Values estimated by a neural network for materials that may not exist.

With ML-DFT-r2SCAN, we obtain for TiZrN2 (P2/m) a phonon-limited resistivity at 300 K of 25.0 μΩ cm.
Calculations on amorphous Al–Si–O–N (22.8 at.% Al, 17.9 at.% Si, 37.3 at.% O and 21.9 at.% N) with ML-DFT-HSE06 (remark: a learned potential made the glass) yield a predicted gap with tail states of 4.28 eV.
With ML-r²SCAN+rVV10, we obtain for amorphous Te₂₄.₃Si₉O₆₆.₇ (remark: a learned potential made the glass) a formation energy of -1.56 eV/atom.
With ML-r²SCAN with hybrid band edges, we obtain for amorphous Ho₀.₈Ta₀.₂O₁.₇ on GaN (remark: a learned potential made the glass; this method failed a lab check; 4f levels left out) an electron barrier of 1.59 eV.